Properties predicted by machine learning for materials that may not exist (not first-principles results).

a-Si14.9Sr12Al11.6Ti2.9O46.4N12.3 by an ML model of a learned potential -> volumetric mass density 3.35 g/cc
amorphous Al57Y36Ti7 oxynitride with 12% N by an ML model of a learned potential -> volumetric mass density 3.93 g/cc
amorphous silicon-arsenic-tellurium-selenium (15 at.% Si, 10 at.% As, 22 at.% Te and 53 at.% Se) by an ML model of a learned potential -> volumetric mass density 4.08 g/cc
a-Al21.1Si13.2Sc1.9Sr1.5O62.3 by an ML model of a learned potential -> volumetric mass density 2.73 g/cc
a-Al23.5Si13.8O62.8 by an ML model of a learned potential -> volumetric mass density 2.62 g/cc
amorphous silicon-antimony-selenium (14 at.% Si, 11 at.% Sb and 75 at.% Se) by an ML model of a learned potential -> volumetric mass density 4.03 g/cc
amorphous La60Al21Sb19 oxide by an ML model of a learned potential -> volumetric mass density 5.32 g/cc
amorphous As32Sb24S44 by an ML model of a learned potential -> volumetric mass density 3.97 g/cc
a-Si18.2Al14La5.7O54.7N7.5 by an ML model of a learned potential -> volumetric mass density 3.29 g/cc
amorphous Al63Si25Ta12 oxide by an ML model of a learned potential -> volumetric mass density 3.43 g/cc
amorphous germanium-silicon-sulfur (23 at.% Ge, 5 at.% Si and 72 at.% S) by an ML model of a learned potential -> volumetric mass density 2.16 g/cc
amorphous germanium-silicon-sulfur (30 at.% Ge, 13 at.% Si and 57 at.% S) by an ML model of a learned potential -> volumetric mass density 2.72 g/cc
amorphous Ge32O60Se8 by an ML model of a learned potential -> volumetric mass density 3.27 g/cc
a-La23Si15.4O54.2N7.4 by an ML model of a learned potential -> volumetric mass density 5.10 g/cc
amorphous As90Sr10 oxynitride with 17% N by an ML model of a learned potential -> volumetric mass density 3.99 g/cc
amorphous germanium-silicon-arsenic-selenium (35 at.% Ge, 8 at.% Si, 9 at.% As and 48 at.% Se) by an ML model of a learned potential -> volumetric mass density 4.34 g/cc